According to ML-r²SCAN on a learned potential's paths, yttrium hopping between interstitial positions in In1 Ni2 Si4 Y4 (C2/m, no. 12) (path: the easiest) has a migration barrier of 1.04 eV.
At the ML-HSE06 on a learned potential's paths level, Ag migration by the vacancy mechanism in CdAgScS3 (Cmcm) (charge: 1, path: the easiest) shows a migration barrier of 0.52 eV.
At the ML-r²SCAN on a learned potential's paths level, nitrogen hopping between interstitial positions in Hf1 N1 Zr1 (Cmmm, no. 65) (path: the easiest) shows a migration barrier of 1.65 eV.
At the ML-r²SCAN on a learned potential's paths level, europium vacancy migration in Eu1 N1 Pd1 Si1 (P4/nmm, no. 129) (path: the easiest) shows a migration barrier of 2.24 eV.
At the ML-r²SCAN+rVV10 on a learned potential's paths level, Ba migration by the interstitial mechanism in Ba2C (R-3m) (path: the easiest) shows a migration barrier of 0.22 eV.
According to ML-HSE06 on a learned potential's paths, calcium hopping between interstitial positions in Ba2 Ca1 Sb2 (Ibam, no. 72) (ion charge: 2, path: the easiest) has a migration barrier of 0.60 eV.
At the ML-HSE06 on a learned potential's paths level, magnesium vacancy migration in Cu1 Mg1 O2 (P4/mmm, no. 123) (ion charge: 2, path: the easiest) shows a migration barrier of 1.44 eV.
At the ML-r²SCAN on a learned potential's paths level, Ca migration by the vacancy mechanism in Ca6Cu2Bi (Immm) (path: the easiest) shows a migration barrier of 0.40 eV.
According to ML-r²SCAN on a learned potential's paths, N migration by the interstitial mechanism in Nb4P3N (R-3m) (path: the easiest) has a migration barrier of 1.36 eV.
According to ML-r²SCAN on a learned potential's paths, oxygen hopping between interstitial positions in O1 Sn5 Ti6 (C2/m, no. 12) (path: the easiest) has a migration barrier of 1.05 eV.
At the ML-r²SCAN on a learned potential's paths level, magnesium hopping between interstitial positions in magnesium titanium trioxide (R-3, no. 148) (ion charge: 2, path: the easiest) shows a migration barrier of 2.17 eV.
At the ML-HSE06 on a learned potential's paths level, indium vacancy migration in In3 N1 (Pm-3m, no. 221) (ion charge: 1, path: the easiest) shows a migration barrier of 0.41 eV.
At the ML-r²SCAN on a learned potential's paths level, tantalum hopping between interstitial positions in K1 Na1 O5 Pr1 Ta1 (P2_1, no. 4) (ion charge: 2, path: the easiest) shows a migration barrier of 1.38 eV.
According to ML-r²SCAN on a learned potential's paths, nitrogen vacancy migration in N3 Sc2 Sm2 (C2/m, no. 12) (path: the easiest) has a migration barrier of 2.77 eV.
According to ML-HSE06 on a learned potential's paths, Na migration by the vacancy mechanism in NaPdPS4 (I4/mcm) (charge: 1, path: the easiest) has a migration barrier of 0.61 eV.
At the ML-r²SCAN on a learned potential's paths level, Mn migration by the interstitial mechanism in Mn5Sn3 (Cmmm) (path: the easiest) shows a migration barrier of 0.52 eV.